Estimates, from a fitted model

Columns: ML-estimated fusion temperature [K]; ML-estimated Young's modulus [GPa]
Ag4Li2S3: 1069 44.0
K2EuZn3S5: 1404 49.8
Na3O3Sb: 965 55
Si2Ta3: 2837 324
Co8In9La26: 969 51
Sr0.002Ce0.998: 751 30.0
FeMg2: 1050 81
Ti0.7Mn2.3: 1526 188